1. monoclinic Hf2O6W in No. 12: ML-r2SCAN+U total magnetic moment per atom 0.001 μB/atom